# Surrogate-model predictions for possibly hypothetical materials (not calculations)

ML-r²SCAN run on largely disordered Cu3Zr on amorphous ZrO2 (remark: a learned potential made the glass) finished: work of adhesion W_ad for rigid separation = 3.3 J/m^2
ML-r²SCAN run on Ta3Au deposited on a-HfO2 (remark: a learned potential made the glass) finished: work of adhesion W_ad for rigid separation = 2.6 J/m^2
ML-r²SCAN run on Co3Os on amorphous Al2O3 (remark: a learned potential made the glass) finished: work of adhesion W_ad for rigid separation = 1.7 J/m^2
ML-r²SCAN run on Rh3Ti deposited on a-Al2O3 (remark: a learned potential made the glass) finished: work of adhesion W_ad for rigid separation = 1.8 J/m^2
ML-r²SCAN run on BiHf deposited on a-SiO2 (remark: a learned potential made the glass) finished: work of adhesion W_ad for rigid separation = 0.2 J/m^2
ML-r²SCAN run on crystalline AuRu deposited on a-ZrO2, interfacial oxygen 4.5 nm⁻² (remark: a learned potential made the glass) finished: work of adhesion W_ad for rigid separation = 2.1 J/m^2
ML-r²SCAN run on Hf3Ta deposited on a-Al2O3 (remark: a learned potential made the glass) finished: work of adhesion W_ad for rigid separation = 4.0 J/m^2
ML-r²SCAN run on crystalline TaW deposited on a-ZrO2 (remark: a learned potential made the glass) finished: work of adhesion W_ad for rigid separation = 3.6 J/m^2